Calculated results with some random noise added

With approximate DFT-HSE06, we obtain for Al on Hf's site next to Si on Hf's site in monoclinic HfO2 (space group P21/c) a binding energy (positive if they attract) (Al_Hf(-1) + Si_Hf(0) → Al_Hf–Si_Hf(-1)) of 1.28 eV.
Calculations on the complex formed by a substitutional boron impurity at the carbon site and antisite silicon on the carbon sublattice (BC–SiC) in 4H-SiC with approximate DFT-HSE06 yield a transition level above valence band (+1/0) of 0.85 eV.